Values estimated by a neural network for possibly hypothetical materials (not calculations)

With ML-r²SCAN+U, we obtain for MnAl4Zn7FeSnO16 in P-4 (T = 300 K) a median group velocity v_g of the heat carriers of 3.18 km/s.